# Predictions of a model fitted to DFT for known or invented materials

According to ML-r2SCAN, the La–ZrO2 interface, interfacial oxygen 4.5 nm⁻² (remark: a learned potential made the glass; this method failed a lab check) has an effective work function (EWF) of 3.52 eV.
According to ML-r2SCAN, crystalline NbAg on amorphous ZrO2 (remark: a learned potential made the glass; this method failed a lab check) has an effective work function (EWF) of 3.75 eV.
According to ML-r2SCAN, largely disordered AlCu on amorphous HfO2 (remark: a learned potential made the glass; this method failed a lab check) has an effective work function (EWF) of 3.57 eV.
At the ML-r2SCAN level, the La3Co–ZrO2 interface (remark: a learned potential made the glass; this method failed a lab check) shows an effective work function (EWF) of 3.57 eV.
At the ML-r2SCAN level, the Au3La–ZrO2 interface (remark: a learned potential made the glass; this method failed a lab check) shows an effective work function (EWF) of 3.76 eV.
According to ML-r2SCAN, the MnOs–HfO2 interface (remark: a learned potential made the glass; this method failed a lab check) has an effective work function (EWF) of 4.29 eV.
At the ML-r2SCAN level, the W3Ti–HfSiO4 interface (remark: a learned potential made the glass; this method failed a lab check) shows an effective work function (EWF) of 4.09 eV.
According to ML-r2SCAN, the Zr3Os–Al2O3 interface (remark: a learned potential made the glass; this method failed a lab check) has an effective work function (EWF) of 3.63 eV.
At the ML-r2SCAN level, crystalline VW on amorphous HfO2 (remark: a learned potential made the glass; this method failed a lab check) shows an effective work function (EWF) of 3.94 eV.
According to ML-r2SCAN, the MnNb–HfO2 interface (remark: a learned potential made the glass; this method failed a lab check) has an effective work function (EWF) of 3.78 eV.
At the ML-r2SCAN level, the Sb3Ru–Al2O3 interface (remark: a learned potential made the glass; this method failed a lab check) shows an effective work function (EWF) of 4.73 eV.
According to ML-r2SCAN, the Pd3Re–SiO2 interface (remark: a learned potential made the glass; this method failed a lab check) has an effective work function (EWF) of 4.50 eV.
According to ML-r2SCAN, the largely disordered Al3Ir–ZrO2 interface, interfacial oxygen 7 nm⁻² (remark: a learned potential made the glass; this method failed a lab check) has an effective work function (EWF) of 3.53 eV.
According to ML-r2SCAN, Cu3Mo on amorphous ZrO2 (remark: a learned potential made the glass; this method failed a lab check) has an effective work function (EWF) of 4.04 eV.
According to ML-r2SCAN, Hf3Mn on amorphous ZrO2 (remark: a learned potential made the glass; this method failed a lab check) has an effective work function (EWF) of 3.70 eV.
At the ML-r2SCAN level, Ta3La on amorphous Al2O3 (remark: a learned potential made the glass; this method failed a lab check) shows an effective work function (EWF) of 3.41 eV.
According to ML-r2SCAN, the crystalline IrAu–Al2O3 interface, interfacial oxygen 4.5 nm⁻² (remark: a learned potential made the glass; this method failed a lab check) has an effective work function (EWF) of 6.29 eV.
According to ML-r2SCAN, the CuAg–HfO2 interface (remark: a learned potential made the glass; this method failed a lab check) has an effective work function (EWF) of 4.00 eV.
At the ML-r2SCAN level, the crystalline Ti3Tc–Al2O3 interface (remark: a learned potential made the glass; this method failed a lab check) shows an effective work function (EWF) of 3.79 eV.
At the ML-r2SCAN level, the largely disordered LuV–ZrO2 interface, interfacial oxygen 7 nm⁻² (remark: a learned potential made the glass; this method failed a lab check) shows an effective work function (EWF) of 3.44 eV.
According to ML-r2SCAN, IrW on amorphous ZrO2 (remark: a learned potential made the glass; this method failed a lab check) has an effective work function (EWF) of 4.34 eV.
According to ML-r2SCAN, AlIr on amorphous ZrO2 with 4.5 O/nm² between them (remark: a learned potential made the glass; this method failed a lab check) has an effective work function (EWF) of 4.36 eV.
According to ML-r2SCAN, the largely disordered Be3Ni–HfO2 interface (remark: a learned potential made the glass; this method failed a lab check) has an effective work function (EWF) of 3.71 eV.
At the ML-r2SCAN level, Al3Ga on amorphous Al2O3 (remark: a learned potential made the glass; this method failed a lab check) shows an effective work function (EWF) of 3.70 eV.
According to ML-r2SCAN, La3Ta on amorphous SiO2 (remark: a learned potential made the glass; this method failed a lab check) has an effective work function (EWF) of 3.11 eV.
According to ML-r2SCAN, the Bi3Nb–ZrO2 interface (remark: a learned potential made the glass; this method failed a lab check) has an effective work function (EWF) of 4.36 eV.
At the ML-r2SCAN level, the crystalline IrRu–Al2O3 interface (remark: a learned potential made the glass; this method failed a lab check) shows an effective work function (EWF) of 5.07 eV.
At the ML-r2SCAN level, Lu3Si on amorphous SiO2 (remark: a learned potential made the glass; this method failed a lab check) shows an effective work function (EWF) of 3.34 eV.
According to ML-r2SCAN, the InSi3–HfSiO4 interface (remark: a learned potential made the glass; this method failed a lab check) has an effective work function (EWF) of 4.20 eV.
According to ML-r2SCAN, the crystalline Zr3MoC4–ZrO2 interface, interfacial oxygen 7 nm⁻² (remark: a learned potential made the glass; this method failed a lab check) has an effective work function (EWF) of 3.81 eV.
At the ML-r2SCAN level, crystalline Ni3W on amorphous Al2O3 with 4.5 O/nm² between them (remark: a learned potential made the glass; this method failed a lab check) shows an effective work function (EWF) of 5.02 eV.
According to ML-r2SCAN, the Sr3Fe–HfO2 interface (remark: a learned potential made the glass; this method failed a lab check) has an effective work function (EWF) of 3.24 eV.